Machine-learning estimates, not calculations

## beta-silicon nitride, tin substituting for silicon next to germanium substituting for silicon
surrogate HSE06 results
remark: shallow levels aren't counted
(-2/0) defect level above the top of the valence band: 4.2 eV

## hexagonal lanthana (space group P-3m1, #164), zirconium substituting for lanthanum next to tellurium substituting for oxygen
surrogate HSE06 results
binding energy of the complex (Te<sub>O</sub><sup>0</sup> + Zr<sub>La</sub><sup>-1</sup> → (Te<sub>O</sub>-Zr<sub>La</sub>)<sup>-1</sup>, positive if bound): 1.08 eV